Machine-learning estimates, not calculations

Calculations on the vanadium interstitial adjacent to the vanadium interstitial in monoclinic HfO<sub>2</sub> with estimated DFT-HSE06 (remark: shallow levels aren't counted) yield a transition level ε(+2/+1) measured from the VBM of 3.71 eV.
With ML-predicted HSE06, we obtain for one Li atom in an interstitial position and an empty Zn lattice site on neighbouring sites in wurtzite ZnO (space group P63mc) (remark: shallow levels aren't counted) an energy of the 0/-1 transition above the valence band top of 0.41 eV.
Calculations on the nearest-neighbour pair of the Sn-on-Si substitution and a single Sr atom replacing Si in α-quartz SiO2 with surrogate HSE06 (remark: shallow levels aren't counted) yield a transition level above valence band (0/-1) of 2.8 eV.
Calculations on the 1NN complex of the N_i defect with Mo on the Ge sublattice in hexagonal GeO2 with ML-predicted HSE06 (remark: shallow levels aren't counted) yield a location of ε(+3/+2) above the valence band edge of 0.96 eV.
With ML-HSE06, we obtain for the F_As-Sc_Ga complex in zinc-blende GaAs (space group F-43m) (remark: shallow levels aren't counted) a ε(0/-2) − E_V of 1.25 eV.
With ML-estimated HSE06, we obtain for Li in place of one Al atom beside F in place of one O atom in α-Al2O3 (remark: shallow levels aren't counted) a thermodynamic +2/+1 level above the valence band of 0.31 eV.
Calculations on a nearest-neighbor pair of a K atom at an interstitial site and Te in place of one O atom in anatase TiO2 (space group I41/amd) with ML-predicted HSE06 (remark: shallow levels aren't counted) yield a location of ε(+7/+5) above the valence band edge of 1.34 eV.
With ML-estimated HSE06, we obtain for interstitial Cr next to interstitial Li in C (space group Fd-3m) (remark: shallow levels aren't counted) a ε(+3/+2) referenced to the valence band edge of 0.52 eV.